Rb3Ce2ScS6 in C2/m, monoclinic by ML-r²SCAN+rVV10 => electron effective mass 1.1 m_e
Na2HgPdCl6 in I4/mmm, tetragonal by ML-r²SCAN+rVV10 => electron effective mass 1.6 m_e
Ba3Ga3Ge2NbO14 in P321 by ML-r²SCAN, without spin-orbit coupling, over all directions => electron effective mass 0.9 m_e
C11H13ClV2O in P-1 by ML-r²SCAN+rVV10 => electron effective mass 18 m_e
K2Cu2ThTe4 in C2/m, monoclinic by ML-r2SCAN meta-GGA => electron effective mass 0.6 m_e
VSnMoF7 in P1, triclinic by ML-r²SCAN+U => electron effective mass 4 m_e
Y4Zr4O5N4I6 in P-4m2, tetragonal by ML-r²SCAN+rVV10 => electron effective mass 0.9 m_e
In6Se3N2O3 in C2/c, monoclinic by ML-r2SCAN meta-GGA => electron effective mass 0.13 m_e
K2TiSeS2 in Cmcm, orthorhombic by ML-r²SCAN+rVV10 => electron effective mass 0.9 m_e
Rb3Ba2W2O8(AsO4) in P1, triclinic by ML-r2SCAN meta-GGA => electron effective mass 1.3 m_e
Ca3ZnSe4 in Pmn2_1, orthorhombic by ML-r2SCAN meta-GGA => electron effective mass 0.3 m_e
Sr3Al3Ti2AsO14 in P321 by ML-HSE06 with spin-orbit coupling where it matters, over all directions => electron effective mass 2.7 m_e
CsK3Tl2CdI7 in P3m1 by ML-r²SCAN+rVV10 => electron effective mass 0.9 m_e
Li4B4AsP3S16 in P2_1, monoclinic by ML-r2SCAN meta-GGA => electron effective mass 3 m_e
CsBiOF4 in Pmma, orthorhombic by ML-r2SCAN meta-GGA => electron effective mass 1.0 m_e
RbTa2SbO8 in P2/c, monoclinic by ML-r²SCAN+rVV10 => electron effective mass 1.7 m_e